compound; symmetry; system; functional; remark; ionization energy [eV]
HfZrO4; P42/mmc; (001) surface, from the bulk band edges; ML-r²SCAN; -; 8.16
double perovskite Sr2YOsO6; -; (001) face, from the bulk band edges; ML-r2SCAN+U; -; 3.04
BiZn2NiO6; P-1; (001) surface, from the bulk band edges; ML-r²SCAN; -; 6.19
BaSiN2; R-3m; (21-34) face, from the bulk band edges; ML-r²SCAN; -; 2.39
K2MgSe2; Ibam; (121) face, from the bulk band edges; ML-r²SCAN; -; 4.15
Rb2Co2RhS4; P-42m; (212) face, from the bulk band edges; ML-HSE06; -; 4.59
Al5BiP4; P2_1; (001) face, from the bulk band edges; ML-r²SCAN; -; 5.47
Nb2Fe2BiSb; C222; (031) face, from the bulk band edges; ML-HSE06; -; 4.37
MgZn4S5; P3m1; (21-30) surface, from the bulk band edges; ML-HSE06; -; 6.72
C10H9CdNO8; P-1; (100) face, from the bulk band edges; ML-r2SCAN+rVV10; -; 6.52
K3CuBi2Te3O15; P-1; (010) face, from the bulk band edges; ML-HSE06; -; 6.01
ScCr2SbO8; P-3; (10-10) face, from the bulk band edges; ML-HSE06; -; 8.12
Cs2TeF6; Fm-3m; (331) face, from the bulk band edges; ML-r²SCAN; -; 6.20
CaSb2O6; P-31m; (10-11) surface, from the bulk band edges; ML-r²SCAN; -; 8.12
MnP2F12; P1; (101) face, from the bulk band edges; ML-r2SCAN+U+rVV10; -; 9.16
ScAlF6; R-3; (01-12) face, from the bulk band edges; ML-r2SCAN+U; -; 11.35
Li8Bi2PtO10; C2/m; (001) face, from the bulk band edges; ML-r²SCAN; -; 5.00
LaSmSiO5; C2/m; (20-1) face, from the bulk band edges; ML-r²SCAN; 4f levels left out; 6.44
La2NiOsO6; P21/c; (10-1) surface, from the bulk band edges; ML-HSE06; -; 4.75
Y4Si3H4Br4F10; P-1; (11-1) surface, from the bulk band edges; ML-HSE06; -; 5.85
Lu2O2Po; P-3m1; (01-11) face, from the bulk band edges; ML-r²SCAN; -; 3.80
FeAlB2As4O16; I-4; (210) face, from the bulk band edges; ML-r2SCAN+U; -; 9.17
perovskite TlCrO3; -; (101) face, from the bulk band edges; ML-r²SCAN; -; 5.33
Na3LaAs2; P-3m1; (0001) face, from the bulk band edges; ML-r²SCAN; -; 2.52
CaMoO4; P-1; (201) surface, from the bulk band edges; ML-r²SCAN; -; 7.68
Mg5ZnO6; C2/m; (111) surface, from the bulk band edges; ML-r²SCAN; -; 5.14
Rb2Mg2CoH6; Pnma; (101) face, from the bulk band edges; ML-r²SCAN; -; 2.31
FeBeGe; I4mm; (001) face, from the bulk band edges; ML-HSE06; -; 4.85
BaCa2MnPd2O3F12; Cc; (110) surface, from the bulk band edges; ML-HSE06; -; 7.93
LaMn4O(BO3)3; Cm; (51-2) face, from the bulk band edges; ML-HSE06; -; 5.51
CaBaSi2O6; C2/c; (001) face, from the bulk band edges; ML-HSE06; -; 6.79
AlP; F-43m; (100) face, from the bulk band edges; ML-r²SCAN; -; 5.76